Task: estimate the ML-r2SCAN meta-GGA result for Ca1 O6 Sb1 Sr1 Y1 in Pc, No. 7 (calculated at 300 K).
Answer: isotopically pure lattice thermal conductivity 3.5 W/(m K)

Q: What does ML-r2SCAN meta-GGA give for chalcopyrite MgSnSb2?
A: The mean lattice thermal conductivity with one isotope of each element at 300 K by the Boltzmann equation in r2SCAN is 8.3 W/(m K).

Task: estimate the ML-r²SCAN+rVV10 result for ordered BeTe0.25S0.75 in Pmn21, No. 31.
Answer: mean lattice thermal conductivity with one isotope of each element at 300 K by the Boltzmann equation in r2SCAN 41 W/(m K)

Q: What does ML-r2SCAN meta-GGA give for Ca3MgTeMo2O11 in P-1?
A: The mean lattice thermal conductivity with one isotope of each element at 300 K by the Boltzmann equation in r2SCAN is 2.74 W/(m K).